ML-r2SCAN+rVV10 with HSE06 band edges predicts that a thallium interstitial (Tlᵢ) in RbTlSiS₃ in C2/m, no. 12 (growth conditions giving the lowest defect formation energy) (remark: further charges may be stable) has an E_form (EF at midgap) of 1.2 eV.
ML-r2SCAN with HSE06 band edges gives a vacant silver site (Va_Ag) in Ag₂CoHg₃Ga₂S₈ in P1, no. 1 (growth conditions giving the lowest defect formation energy) (remark: further charges may be stable) an E_form (EF at midgap) of 0.4 eV.
ML-r2SCAN with HSE06 band edges predicts that carbon replacing nitrogen (C_N) in Ca₅Si₂N₆ in C2/m, no. 12 (growth conditions giving the lowest defect formation energy) (remark: further charges may be stable) has an E_form (EF at midgap) of 0.9 eV.
ML-r2SCAN with HSE06 band edges predicts that lithium replacing magnesium (Li_Mg) in Mg₂GeSe₄ in Pnma, no. 62 (growth conditions giving the lowest defect formation energy) (remark: further charges may be stable) has an E_form (EF at midgap) of 0.1 eV.
ML-r2SCAN with HSE06 band edges gives a hydrogen interstitial (Hᵢ) in Ag₄CdSi₂S₇ in Cc, no. 9 (growth conditions giving the lowest defect formation energy) (remark: further charges may be stable) an E_form (EF at midgap) of 1.4 eV.
ML-r2SCAN+rVV10 with HSE06 band edges gives P on Si's site in Cu2HgSiTe3S in Cm (in the growth that favours it most) (remark: further charges may be stable) an E_form (EF at midgap) of 1.5 eV.
an ML model of the study of a defect (r2SCAN, against HSE06's band edges, with one trapped carrier's self-interaction removed) gives a potassium interstitial (Kᵢ) in La₃H₁₀C₃O₃ in P1, no. 1 (remark: further charges may be stable) a defect formation energy at mid-gap under the most favorable growth conditions of 1.7 eV.
ML-r2SCAN with HSE06 band edges predicts that iodine replacing oxygen (I_O) in Sc₃Ga₅O₁₂ in Ia3̄d, no. 230 (growth conditions giving the lowest defect formation energy) (remark: further charges may be stable) has an E_form (EF at midgap) of 3.5 eV.
ML-r2SCAN with HSE06 band edges gives Ga vacancy in Mg11Ga14O32 in C2 (in the growth that favours it most) (remark: further charges may be stable) an E_form (EF at midgap) of 5.2 eV.
ML-r2SCAN with HSE06 band edges predicts that niobium replacing scandium (Nb_Sc) in ScTaO₄ in P2/c, no. 13 (growth conditions giving the lowest defect formation energy) (remark: further charges may be stable) has an E_form (EF at midgap) of -1.2 eV.
an ML model of the study of a defect (r2SCAN, against HSE06's band edges) predicts that arsenic replacing selenium (As_Se) in CuAlSe₂ in I4̄2d, no. 122 (remark: further charges may be stable) has a defect formation energy at mid-gap under the most favorable growth conditions of 0.6 eV.
an ML model of the study of a defect (r2SCAN, against HSE06's band edges) gives hydrogen replacing oxygen (H_O) in defect spinel Zn₂Ti₃O₈ (remark: further charges may be stable) a defect formation energy at mid-gap under the most favorable growth conditions of -0.3 eV.
ML-r2SCAN with HSE06 band edges gives Co on Sc's site in Sc2S3 in Fddd (in the growth that favours it most) (remark: further charges may be stable) an E_form (EF at midgap) of 1.1 eV.
an ML model of the study of a defect (r2SCAN, against HSE06's band edges) predicts that a hydrogen interstitial (Hᵢ) in Y₃RhO₆ in R3̄, no. 148 (remark: further charges may be stable) has a defect formation energy at mid-gap under the most favorable growth conditions of 1.6 eV.
ML-r2SCAN with HSE06 band edges predicts that a vacant barium site (Va_Ba) in Ba₂O(CN₂) in R3̄m, no. 166 (growth conditions giving the lowest defect formation energy) (remark: further charges may be stable) has an E_form (EF at midgap) of 2.6 eV.
ML-r2SCAN+rVV10 with HSE06 band edges gives strontium replacing indium (Sr_In) in InGaAs₂ in I4̄2d, no. 122 (growth conditions giving the lowest defect formation energy) (remark: further charges may be stable) an E_form (EF at midgap) of 2.3 eV.
an ML model of the study of a defect (r2SCAN+rVV10, against HSE06's band edges) gives a hydrogen interstitial (Hᵢ) in In₂Ga₇AlAs₁₀ in P1, no. 1 (remark: further charges may be stable) a defect formation energy at mid-gap under the most favorable growth conditions of 2.0 eV.
ML-r2SCAN with HSE06 band edges predicts that nitrogen replacing oxygen (N_O) in BaTi₅O₁₁ in P2₁/c, no. 14 (growth conditions giving the lowest defect formation energy) (remark: further charges may be stable) has an E_form (EF at midgap) of 2.1 eV.
ML-r2SCAN+rVV10 with HSE06 band edges gives a vacant arsenic site (Va_As) in SiAs₄Se₈ in P4̄, no. 81 (growth conditions giving the lowest defect formation energy) (remark: further charges may be stable) an E_form (EF at midgap) of 1.0 eV.
ML-r2SCAN with HSE06 band edges predicts that potassium replacing calcium (K_Ca) in CaMg(CO₃)₂ in R3̄c, no. 167 (growth conditions giving the lowest defect formation energy) (remark: further charges may be stable) has an E_form (EF at midgap) of -0.3 eV.
ML-r2SCAN with HSE06 band edges gives In on Hf's site in Ba2HfO4 in I4/mmm (in the growth that favours it most) (remark: further charges may be stable) an E_form (EF at midgap) of -0.5 eV.
ML-r2SCAN+rVV10 with HSE06 band edges gives Rh on In's site in InAlSb2 in P-4m2 (in the growth that favours it most) (remark: further charges may be stable) an E_form (EF at midgap) of 2.5 eV.
ML-r2SCAN with HSE06 band edges gives chromium replacing scandium (Cr_Sc) in Sc₃GaO₆ in R3̄, no. 148 (growth conditions giving the lowest defect formation energy) (remark: further charges may be stable) an E_form (EF at midgap) of 0.5 eV.
ML-r2SCAN with HSE06 band edges predicts that nitrogen replacing oxygen (N_O) in La₂W₃O₁₂ in Pbcn, no. 60 (growth conditions giving the lowest defect formation energy) (remark: further charges may be stable) has an E_form (EF at midgap) of 2.9 eV.
ML-r2SCAN with HSE06 band edges gives arsenic replacing oxygen (As_O) in BaZr(PO₄)₂ in P1̄, no. 2 (growth conditions giving the lowest defect formation energy) (remark: further charges may be stable) an E_form (EF at midgap) of 3.0 eV.
ML-r2SCAN with HSE06 band edges predicts that selenium on the antimony site (Se_Sb) in AgIn₃Sb₂Se₂ in P4̄m2, no. 115 (growth conditions giving the lowest defect formation energy) (remark: further charges may be stable) has an E_form (EF at midgap) of 0.0 eV.
ML-r2SCAN with HSE06 band edges predicts that oxygen replacing phosphorus (O_P) in BaCuSi₂P₃ in P2₁/m, no. 11 (growth conditions giving the lowest defect formation energy) (remark: further charges may be stable) has an E_form (EF at midgap) of 1.9 eV.
ML-r2SCAN with HSE06 band edges gives phosphorus replacing oxygen (P_O) in HfGe₂O₆ in C2/c, no. 15 (growth conditions giving the lowest defect formation energy) (remark: further charges may be stable) an E_form (EF at midgap) of 3.6 eV.
ML-r2SCAN with HSE06 band edges gives F on O's site in Cu2GaScO4 in P-1 (in the growth that favours it most) (remark: further charges may be stable) an E_form (EF at midgap) of 1.6 eV.
ML-r2SCAN+rVV10 with HSE06 band edges predicts that Te vacancy in K2Pb2Te3 in C2/c (in the growth that favours it most) (remark: further charges may be stable) has an E_form (EF at midgap) of 1.0 eV.
ML-r2SCAN+rVV10 with HSE06 band edges gives a vacant sulfur site (Va_S) in LiScIn₄S₈ in R3m, no. 160 (growth conditions giving the lowest defect formation energy) (remark: further charges may be stable) an E_form (EF at midgap) of 0.0 eV.
ML-r2SCAN with HSE06 band edges gives V on Zr's site in Ba3Zr2O7 in I4/mmm (in the growth that favours it most) (remark: further charges may be stable) an E_form (EF at midgap) of 0.5 eV.